Estimates, from a fitted model

compound | ML-estimated band gap [eV]
NbBi4BrO8 (Pna21) 2.7
Rb3Sb0.31Bi1.69Cl9 2.8
RbCu2Cl3 (Cmcm) 4.2
Rb2Ag2SiTe4 1.9
AuC2S2BrO4F8 (C2/c) 2.5
Tl2MnAs2Se6 1.2
K3In0.45Ga2.55Ge7S20 3.2
CdLiSbSe3 1.5
Ba2Dy6H4O13 4.9
Mn3Ga2Se8 1.3
Ge0.68Sn0.32O2 4.1
KS2ClO6 6.8
AgS3F 2.4
Cu0.9Ag0.1Zn2InSe4 1.3
K3Ti2I9 1.4
KYSi0.99Ge0.01Se4 2.7